{"compound": "bilayer SnTe2", "method": "ML-r²SCAN+rVV10", "remark": "this method failed a lab check", "work of separation [J/m²]": 0.32}
{"compound": "Ta₂Se₃ in bilayer form", "method": "ML-r²SCAN+rVV10", "remark": "this method failed a lab check", "work of separation [J/m²]": 0.36}